Approximate values: calculated results with some random noise added.

When tellurium sitting on arsenic or phosphorus sites where the In$_{0.5}$Ga$_{0.5}$As layer meets the underlying InP(001) (1.43×10¹⁴ cm⁻²) is treated with approximate HSE06, the ΔE$_{seg}$ (InP bulk → interface) is about -0.11 eV.
As for Pb in place of Ge or Si at the interface of Ge on Si0.25Ge0.75(001) (1.59×10¹⁴ per cm²) (remark: the alloy is an ordered stand-in), the ΔE$_{seg}$ (Si$_{0.25}$Ge$_{0.75}$ bulk → interface) with approximate HSE06 comes out at about 0.0 eV.
Going by approximate r²SCAN, the E(impurity at interface) − E(impurity in bulk Si) for Sb incorporated on Ge or Si sites at the boundary between the Si$_{0.5}$Ge$_{0.5}$ layer and the underlying Si(001) (1.69×10¹⁴ cm⁻²) (remark: the alloy is an ordered stand-in) should be 0.0 eV.
Modelling O_N at the Al$_{0.25}$Ga$_{0.75}$N/GaN(0001) interface (2.85×10¹⁴ cm⁻²) with approximate HSE06, one finds that the ΔE$_{seg}$ (GaN bulk → interface) is -0.05 eV.
With approximate HSE06, the ΔE$_{seg}$ (AlN bulk → interface) for iron sitting on aluminum or gallium sites where the AlN layer meets the underlying GaN(0001) (2.85×10¹⁴ cm⁻²) is 0.0 eV.
The approximate r²SCAN result for the E(impurity at interface) − E(impurity in bulk Ge) of the GaAs/Ge(001) heterojunction with Be replacing an interfacial Ge atom (1.55×10¹⁴ cm⁻²) is -0.6 eV.
In approximate HSE06, the ΔE$_{seg}$ (In$_{0.5}$Ga$_{0.5}$As bulk → interface) associated with oxygen sitting on arsenic or phosphorus sites where the In$_{0.5}$Ga$_{0.5}$As layer meets the underlying InP(001) (1.43×10¹⁴ cm⁻²) is -0.24 eV.
Applied to Zn incorporated on Ge or Si sites at the boundary between the Si$_{0.5}$Ge$_{0.5}$ layer and the underlying Si(111) (1.95×10¹⁴ cm⁻²) (remark: the alloy is an ordered stand-in), approximate HSE06 gives the ΔE$_{seg}$ (Si$_{0.5}$Ge$_{0.5}$ bulk → interface) as 0.11 eV.
System: Mg incorporated on Ge or Si sites at the boundary between the Si$_{0.75}$Ge$_{0.25}$ layer and the underlying Si(110) (1.19×10¹⁴ cm⁻²) (remark: another sort of site lies lower; the alloy is an ordered stand-in); functional: approximate r²SCAN; ΔE$_{seg}$ (Si$_{0.75}$Ge$_{0.25}$ bulk → interface): 0.09 eV.
The approximate r²SCAN number for the ΔE$_{seg}$ (Al$_{0.5}$Ga$_{0.5}$As bulk → interface) of Te_As at the Al$_{0.5}$Ga$_{0.5}$As/GaAs(001) interface (0.78×10¹⁴ cm⁻²) is about 0.0 eV.
Evaluating the ΔE$_{seg}$ (GaSb bulk → interface) for P_Sb at the InAs/GaSb(001) interface (1.33×10¹⁴ cm⁻²) with approximate HSE06 gives -0.06 eV.
Turning to germanium sitting on aluminum or gallium sites where the AlAs layer meets the underlying GaAs(001) (1.56×10¹⁴ cm⁻²), the approximate r²SCAN ΔE$_{seg}$ (AlAs bulk → interface) amounts to 0.03 eV.
The E(impurity at interface) − E(impurity in bulk Ge) that approximate r²SCAN assigns to S substituting for Ge or Si at the interface of Ge grown on Si$_{0.25}$Ge$_{0.75}$(001) (0.79×10¹⁴ cm⁻²) (remark: the alloy is an ordered stand-in) is -0.03 eV.
For the E(impurity at interface) − E(impurity in bulk Si) of the hydrogen interstitial defect at the interface formed by Si$_{0.5}$Ge$_{0.5}$ on the (001) face of silicon (1.69×10¹⁴ cm⁻²) (remark: the alloy is an ordered stand-in), approximate HSE06 yields 0.04 eV.
This section concerns the lithium interstitial defect at the interface formed by Si$_{0.5}$Ge$_{0.5}$ on the (110) face of silicon (1.19×10¹⁴ cm⁻²) (remark: the alloy is an ordered stand-in), whose E(impurity at interface) − E(impurity in bulk Si) in approximate HSE06 is about 0.0 eV.
